Neural-network predictions for possibly hypothetical materials (not simulated directly)

With ML-r2SCAN+rVV10, we obtain for SbGa₂Se₄ (No. 126) a mean lattice thermal conductivity with one isotope of each element at 300 K by the Boltzmann equation in r2SCAN of 2.86 W/(m K).
Calculations on the (101) surface of La2Si5 (Ibam) with ML-DFT (r2SCAN) yield a work function of 3.68 eV.
With an ML model of a dielectric-dependent hybrid with spin–orbit coupling, we obtain for the SrHf₀.₇₅Ti₀.₂₅O₃–Ba₀.₅Sr₀.₅Hf₀.₇₅Ti₀.₂₅O₃ heterointerface, coherently strained to (001)-oriented Ba₀.₅Sr₀.₅Hf₀.₅Sn₀.₅O₃ (remark: this method failed a lab check) a hole barrier from the first layer into the second of -0.05 eV.
With ML-DFT (r2SCAN), we obtain for Ac4AgS3 (R-3m) a bulk modulus of 64 GPa.